ML estimates:

crystal; method; remark; result
KTaO3/Bi0.5Y0.5ScO3 heterostructure on AgSbO3(001); an ML model of a dielectric-dependent hybrid + spin-orbit coupling; this method failed a lab check; ΔEc (Y0.5Bi0.5ScO3 relative to KTaO3) 1.49 eV
β-Ga1.75In0.25O3/β-Al1.25In0.5Ga0.25O3 heterostructure on β-In0.25Ga1.75O3(010); an ML model of a dielectric-dependent hybrid + spin-orbit coupling; this method failed a lab check; ΔEc (β-Al1.25In0.5Ga0.25O3 relative to β-In0.25Ga1.75O3) 0.65 eV
BiY0.25Al0.75O3/LaLuO3 heterostructure on BaSnO3(001); an ML model of a dielectric-dependent hybrid + spin-orbit coupling; this method failed a lab check; ΔEc (LaLuO3 relative to BiAl0.75Y0.25O3) 3.25 eV
Ba0.5Sr0.5Sn0.5Ge0.5O3/AgTaO3 heterostructure on LaGaO3(001); an ML model of a dielectric-dependent hybrid + spin-orbit coupling; this method failed a lab check; ΔEc (AgTaO3 relative to Ba0.5Sr0.5Sn0.5Ge0.5O3) 1.19 eV
β-Al1.5In0.5O3/β-Al0.5In0.25Ga1.25O3 on β-Al0.25Ga1.75O3(001); an ML model of a dielectric-dependent hybrid + spin-orbit coupling; this method failed a lab check; ΔEc (β-Al0.5In0.25Ga1.25O3 relative to β-Al1.5In0.5O3) -0.59 eV
PbGeO3/BiGaO3 heterostructure on NdGaO3(001); an ML model of a dielectric-dependent hybrid + spin-orbit coupling; this method failed a lab check; ΔEc (BiGaO3 relative to PbGeO3) 2.51 eV
Na0.5K0.5SbO3/PbZrO3 heterostructure on Sr0.5Ca0.5HfO3(001); an ML model of a dielectric-dependent hybrid + spin-orbit coupling; this method failed a lab check; ΔEc (PbZrO3 relative to K0.5Na0.5SbO3) 2.64 eV
Ba0.5Ca0.5Zr0.75Ge0.25O3/KNbO3 on BaTiO3(001); an ML model of a dielectric-dependent hybrid + spin-orbit coupling; this method failed a lab check; ΔEc (KNbO3 relative to Ba0.5Ca0.5Zr0.75Ge0.25O3) -2.56 eV